{"formula": "amorphous Ge29Ga6S52Se13", "xc": "ML-r²SCAN+D3", "remark": "a learned potential made the glass", "predicted band gap excluding tail states [eV]": 2.1}
{"formula": "a-La18.4Si17.3Sr1.1O63.2", "xc": "ML-HSE06", "remark": "a learned potential made the glass", "predicted Eg including tail states [eV]": 5.7}
{"formula": "a-Si–Ti–O–N (32.9 at.% Si, 2.5 at.% Ti, 52.3 at.% O and 12.3 at.% N)", "xc": "ML-r2SCAN", "remark": "a learned potential made the glass", "predicted Eg including tail states [eV]": 2.4}
{"formula": "a-Si28.8Y5.5O65.8", "xc": "ML-r2SCAN", "remark": "a learned potential made the glass", "predicted Eg including tail states [eV]": 4.9}
{"formula": "amorphous Sc78Y22 oxide", "xc": "ML-HSE06", "remark": "a learned potential made the glass", "predicted Eg including tail states [eV]": 5.0}
{"formula": "a-GaGeSe (atomic ratio Ga:Ge:Se = 13:9:78)", "xc": "ML-r²SCAN+D3", "remark": "a learned potential made the glass", "predicted band gap excluding tail states [eV]": 1.5}
{"formula": "a-GaSbTeSe (atomic ratio Ga:Sb:Te:Se = 16:11:57:16)", "xc": "ML-r²SCAN+D3", "remark": "a learned potential made the glass", "predicted band gap excluding tail states [eV]": 1.0}
{"formula": "a-GaGeSiSe (atomic ratio Ga:Ge:Si:Se = 7:35:21:37)", "xc": "ML-r²SCAN+D3", "remark": "a learned potential made the glass", "predicted band gap excluding tail states [eV]": 1.5}
{"formula": "a-Si25La7.5Mg3.2O64.3", "xc": "ML-r2SCAN", "remark": "a learned potential made the glass", "predicted Eg including tail states [eV]": 4.5}
{"formula": "a-Mg29.9Si10.4Ti3O56.7", "xc": "ML-HSE06", "remark": "a learned potential made the glass", "predicted Eg including tail states [eV]": 4.7}
{"formula": "a-GeSbTeSe (atomic ratio Ge:Sb:Te:Se = 29:10:13:48)", "xc": "ML-HSE06", "remark": "a learned potential made the glass", "predicted band gap excluding tail states [eV]": 1.8}
{"formula": "amorphous Sb19Te81", "xc": "ML-r²SCAN+D3", "remark": "a learned potential made the glass", "predicted band gap excluding tail states [eV]": 0.9}